Estimates, from a fitted model

Columns: ML-estimated unit-cell parameter a [Å]; ML-estimated bulk modulus [GPa]; ML-estimated indentation hardness [GPa]; ML-estimated Debye temperature [K]
Ca0.97Sb1.99As0.0196P0.0004O4 (P42/mbc) = 9.61 39 2.80 257
Zr₀.₃Sc₀.₇ (No. 191) = 4.630 66 1.54 327
CeY₁₁Ti (No. 139) = 7.95 41 0.85 212
Sc₂Ni₂Ge (No. 127) = 7.07 110 7.4 364
KRu₂P₃O₁₂ (No. 167) = 9.21 57 8.1 416
Li₂SnS₂O₈ (No. 166) = 6.47 35 2.83 350
EuIr2 (Fd-3m) = 7.56 180 3.72 215
BaCe₂CoO₅ (No. 140) = 6.74 110 6.8 340
Zn₃Fe₂O₆ (No. 167) = 5.680 180 6.7 484
SrSb₁₂Pd₄ (No. 204) = 9.82 76 4.11 204
Li0.9Na0.1 (Im-3m) = 6.207 12 0.112 284
Sr3Si4Sb6O23 (P-62m) = 8.25 75 7.1 409
InSbPd₅ (No. 123) = 4.017 140 2.74 281
Pb₀.₃₅Sn₀.₃₅In₀.₃Te₀.₉₅Se₀.₀₅ (No. 225) = 6.43 37 0.61 173
Cs₂AgBi₀.₅₈Sb₀.₄₂Cl₆ (No. 225) = 10.94 27 0.87 162
K3SiO3F (P63/m) = 8.60 42 2.18 360
SrCrCl₆ (No. 166) = 8.48 27 1.30 212
Ce₀.₀₀₁₄Hf₀.₀₃₂₆B₂Mo₀.₈₁₆ (No. 191) = 3.138 280 19.3 768
TaCo6Si6 (P6/mmm) = 5.149 210 14.3 575
GdIr₅ (No. 191) = 5.346 230 5.2 279
Na₂Si₂Pb₂O₇ (No. 147) = 6.74 53 3.86 320
Pr₂SeTe (No. 129) = 5.371 65 1.99 203
Ni₂Pt₁₁ (No. 217) = 5.134 270 1.39 256
SrB₈S₁₃ (No. 91) = 9.90 31 4.74 333